Surrogate-model predictions

The Sr–H complex (Sr_Al–Hᵢ) in wurtzite aluminum nitride was studied in ML-hybrid DFT (HSE06), where its binding energy (positive if they attract) (Fermi level at the valence band's top) equals 0.52 eV. Within surrogate hybrid DFT (HSE06), the N–Ni complex (Nᵢ–Niᵢ) in monoclinic hafnium oxide (P2₁/c) is found to have a binding energy (positive if they attract) (N_i(0) + Ni_i(+1) → N_i–Ni_i(+1)) of 0.96 eV. In on Si's site next to interstitial Cl in diamond cubic Si (Fd-3m) was studied in ML-estimated hybrid DFT (HSE06), where its binding energy (positive if they attract) (Fermi level at mid-gap) equals 0.73 eV. Within ML-estimated hybrid DFT (HSE06), Sc on Si's site next to W on C's site in 4H-SiC (P63mc) (remark: shallow levels aren't counted) is found to have a transition level above valence band (0/-1) of 2.97 eV. W migration by the interstitial mechanism in Al2O3 (R-3c) (corundum, charge +6) was studied in ML-estimated DFT (r2SCAN), where its migration barrier equals 5.01 eV. The Sb–Y complex (Sb_Ga–Y_Ga) in wurtzite gallium nitride (P6₃mc) was studied in ML-estimated hybrid DFT (HSE06), where its binding energy (positive if they attract) (Sb_Ga(+2) + Y_Ga(0) → Sb_Ga–Y_Ga(+2)) equals 0.02 eV. The I–Nb complex (I_O–Nb_Zr) in baddeleyite (zirconia) was studied in estimated hybrid DFT (HSE06), where its binding energy (positive if they attract) (I_O(+1) + Nb_Zr(0) → I_O–Nb_Zr(+1)) equals 0.41 eV. The Cu–Li complex (Cu_Ga–Liᵢ) in monoclinic gallium oxide was studied in surrogate hybrid DFT (HSE06) (remark: shallow levels aren't counted), where its transition level above valence band (+2/+1) equals 0.23 eV.